Neural-network predictions for materials that may not exist (not calculations):

With ML-r²SCAN+rVV10, we obtain for the WO3(001) (monoclinic tungsten trioxide structure)/Ta(110) interface (remark: this method failed a lab check) an effective work of adhesion min(W_sep, 2γ_metal) of 2.47 J/m2.
Calculations on the VB(101) (CrB structure)/Tl(0001) interface with ML-r²SCAN+rVV10 (remark: this method failed a lab check) yield an effective work of adhesion min(W_sep, 2γ_metal) of 0.93 J/m2.
With ML-r²SCAN+rVV10, we obtain for the SrMoO4(112) (scheelite structure)/CuPd(110) interface (remark: this method failed a lab check) an effective work of adhesion min(W_sep, 2γ_metal) of 0.79 J/m2.
With ML-r²SCAN+rVV10, we obtain for the Ti2N(111) (anti-rutile structure)/Cu3Au(111) interface (remark: this method failed a lab check) an effective work of adhesion min(W_sep, 2γ_metal) of 2.72 J/m2.
Calculations on the TiSi(110) (FeB structure)/Bi(0001) interface with ML-r²SCAN+rVV10 (remark: this method failed a lab check) yield an effective work of adhesion min(W_sep, 2γ_metal) of 0.63 J/m2.
With ML-r²SCAN+rVV10, we obtain for the MgF2(101) (rutile structure)/In(101) interface (remark: this method failed a lab check) an effective work of adhesion min(W_sep, 2γ_metal) of 0.325 J/m2.
With ML-r²SCAN+rVV10, we obtain for the Al-terminated AlB2(10−14) (aluminium diboride structure)/TiN(001) interface (remark: this method failed a lab check) an effective work of adhesion min(W_sep, 2γ_metal) of 1.61 J/m2.
With ML-r²SCAN+rVV10, we obtain for the B-terminated HfB2(0001) (aluminium diboride structure)/Pd(111) interface (remark: this method failed a lab check) an effective work of adhesion min(W_sep, 2γ_metal) of 3.78 J/m2.
Calculations on the CaMoO4(001) (scheelite structure)/Pt3Sn(111) interface with ML-r²SCAN+rVV10 (remark: this method failed a lab check) yield an effective work of adhesion min(W_sep, 2γ_metal) of 0.55 J/m2.
With ML-r²SCAN+rVV10, we obtain for the C(0001) (graphite structure)/Mg(0001) interface (remark: this method failed a lab check) an effective work of adhesion min(W_sep, 2γ_metal) of 0.271 J/m2.
With ML-r²SCAN+rVV10, we obtain for the Ni2Si(101) (Co2Si structure)/Nb(110) interface (remark: this method failed a lab check) an effective work of adhesion min(W_sep, 2γ_metal) of 4.60 J/m2.
With ML-r²SCAN+rVV10, we obtain for Au(111) on V-ended VB2(0001) (aluminium diboride structure) (remark: this method failed a lab check) an effective work of adhesion min(W_sep, 2γ_metal) of 2.43 J/m2.
Calculations on the Si-terminated RuSi(111) (caesium chloride structure)/Rh(001) interface with ML-r²SCAN+rVV10 (remark: this method failed a lab check) yield an effective work of adhesion min(W_sep, 2γ_metal) of 4.57 J/m2.
Calculations on the SrF2(111) (fluorite structure)/Ga(010) interface with ML-r²SCAN+rVV10 (remark: this method failed a lab check) yield an effective work of adhesion min(W_sep, 2γ_metal) of 0.342 J/m2.
With ML-r²SCAN+rVV10, we obtain for the NaF(110) (rock salt structure)/Os(0001) interface (remark: this method failed a lab check) an effective work of adhesion min(W_sep, 2γ_metal) of 0.60 J/m2.
With ML-r²SCAN+rVV10, we obtain for Pd(111) on B-ended TaB2(0001) (aluminium diboride structure) (remark: this method failed a lab check) an effective work of adhesion min(W_sep, 2γ_metal) of 3.94 J/m2.